Rough figures, taken from calculations and perturbed at random.

Based on approximate HSE06 + SOC, the hole barrier from the first layer into the second for the In0.4375Al0.5625As0.5P0.5/InP interface on In0.375Ga0.625As(001) is estimated at about -0.18 eV.
In approximate HSE06 + SOC, the segregation energy from the bulk associated with silicon contacted by amorphous Ni0.50Si0.50 (sample 4) with Se in place of Si at site 2 of plane 2 (4 neighboring Si atoms) is about -1.65 eV.
Density functional theory with approximate DFT-r2SCAN puts the segregation energy (from the interior of GaAs) for an interstitial fluorine impurity at the film-substrate interface of GaAs on Ge(001) (0.78×10¹⁴ cm⁻²) at -0.1 eV.
In approximate DFT-r2SCAN, the metastable transition level above valence band (+2/+1) associated with a Be–C defect pair (BeIn–CP) in cubic indium phosphide (F-43m) is about -0.38 eV.
